# Output of a DFT surrogate for materials that may not exist (not simulated directly)

crystal & space group & case & theory & remark & result \\
\hline
amorphous germanium-antimony-tellurium-sulfur (29 at.% Ge, 4 at.% Sb, 43 at.% Te and 24 at.% S) & - & - & ML-r²SCAN+D3 & a learned potential made the glass & predicted band gap (tail states excluded) 1.17 eV \\
C$_2$H$_5$CsN$_3$O$_4$PS & P$\bar{1}$ & neutral vacancy on the H sublattice, H-rich & ML-r²SCAN+rVV10 & - & formation energy E$_f$ 2.52 eV \\
OGaSi & F$\bar{4}$3m & - & ML-r2SCAN meta-GGA & - & formation energy -1.00 eV per atom \\
Ni$_7$AsP$_2$ & I4/mmm & - & ML-r2SCAN meta-GGA & - & shear modulus of elasticity 63 GPa \\
Cd$_5$OS$_4$ & I$\bar{4}$m2 & S-on-Cd antisite, in the growth that favours it most & ML-r²SCAN with HSE06 band edges & further charges may be stable & defect formation energy at mid-gap 2.86 eV \\
Ti$_5$Si$_3$/AlN(10$\bar{1}$0) & - & - & ML-r2SCAN meta-GGA & - & interfacial energy 2.23 J/m2 \\
Cs2ScVCd3BrCl10 & P2/c & - & ML-r²SCAN+rVV10 & - & predicted electronic band gap 1.42 eV \\
Al$_6$Ge$_5$ (10$\bar{1}$1) surface & R$\bar{3}$c & from the bulk band edges & ML-r2SCAN meta-GGA & - & ionization potential (IP) 4.71 eV \\
a-Al$_{21.3}$La$_{10.8}$Zr$_{4.6}$Si$_{1.9}$O$_{61.3}$ & - & - & ML-r²SCAN+rVV10 & a learned potential made the glass & density 4.48 g/cm³ \\
ordered Ta$_{0.75}$Nb$_{0.25}$Cl$_3$ & C2/c & at 300 K & ML-r²SCAN+U+rVV10 & - & phonon thermal conductivity of the isotopically pure crystal 1.99 W/mK \\
Mn$_4$RbBr$_9$ & Cmmm & - & ML-r²SCAN+U+rVV10 & - & K$_0$ 24.3 GPa \\
RuCo$_2$Ta & P4/mmm & - & ML-DFT (PBEsol) & - & shear modulus of elasticity 148 GPa \\
SrSe$_2$ & Pa$\bar{3}$ & - & ML-HSEsol & without LO-TO splitting & top zone-centre optical mode 244 cm^-1 \\
H$_{29}$C$_{33}$ClO$_5$ & P2$_1$ & - & ML-HSE06 hybrid DFT & - & predicted electronic band gap 3.43 eV \\
ScCuLaF$_6$ & P312 & - & ML-r2SCAN meta-GGA & - & shear modulus of elasticity 16.1 GPa \\
Ca2Sb2O7 & Fd-3m & Ca and Sb on each other's sites, charge: 0 & ML-r2SCAN meta-GGA & - & energy required to interchange two atoms on nearby lattice sites 3.83 eV \\